# Estimates from a network trained on simulations for real and hypothetical materials (not first-principles results)

tetragonal Sc2PtGe (P4/mmm)
functional: ML-r2SCAN meta-GGA
imaginary part of the dielectric constant due to interband transitions at 0.5 eV: 40.1

monoclinic FeCoTeH2PdO7 (C2)
functional: ML-r2SCAN meta-GGA
transverse acoustic velocity: 2.92 km/s

Pr(HF)(AlF4)2F (Cm)
functional: ML-r2SCAN meta-GGA
integrated intensity of the strongest infrared absorption band: 1335 km/mol

monoclinic BaPbZr2S6 (P2_1/m)
functional: ML-HSE06 hybrid DFT
estimated Eg (direct): 1.77 eV

tetragonal SrAu2Rh4 (P4_2/mnm)
functional: ML-r2SCAN meta-GGA
dip reflectance: 57.5 %

orthorhombic Pb2BiAuTe2Se3 (Pmmn)
functional: ML-r2SCAN+rVV10
Young's modulus: 54 GPa

Li3BaFeN3 (R3)
functional: ML-r2SCAN meta-GGA
ionic permittivity: 11.1

rhombohedral Ba6Ta2Ga12Pt9Au13 (R-3m)
functional: ML-r2SCAN meta-GGA
dip reflectance: 46.3 %

tetragonal TaMn2Pd9 (P4/mmm)
functional: ML-r2SCAN meta-GGA
bulk modulus: 178 GPa

tetragonal Mg2Ga4As2P (P4/mbm)
functional: ML-r2SCAN meta-GGA
reflectivity (633 nm): 49.3 %

orthorhombic C4H8ClAuO2 (P2_12_12_1)
functional: ML-r2SCAN+rVV10 shifted to the HSE06 gap
estimated onset energy in excess of the band gap Eg: 0.089 eV

Cd3ZnTe4 (P-43m)
functional: ML-r2SCAN+rVV10
energy separation to the next conduction band: 1.23 eV